According to ML-r2SCAN, PtZn3Sr2Si4 in P-4m2, tetragonal has an incompressibility of 83 GPa. According to ML-r2SCAN, Ir3Pt2Sc4 in C2/m, monoclinic has an intraband plasma frequency of 3.7 eV. According to ML-r2SCAN+rVV10, a neutral vacancy on the Se sublattice (V_Se) in SnAg2S2Se in Cmc21, orthorhombic (Se-rich) has a formation energy E_f of 1.5 eV. According to ML-r2SCAN, CaSr2Si4B2O14 in I-42m, tetragonal has a static dielectric constant ε_0 of 7. At the ML-r2SCAN+rVV10 level, NbAs(001) [I41md]/ThCu2P2(10-11) [P-3m1] (remark: this method failed a lab check) shows a work of separation W_sep of 2.8 J/m². At the ML-r2SCAN+rVV10 level, CdKCsCO4 in R3m, rhombohedral (calculated at 300 K) shows an isotopically pure lattice thermal conductivity of 1.0 W m-1 K-1. At the ML-r2SCAN level, Sc2LiAsS2 in R3m, rhombohedral shows an estimated bandgap of 0.4 eV. According to ML-r2SCAN, Ni4Th3P4 in Immm, orthorhombic has an intraband plasma frequency of 2.6 eV.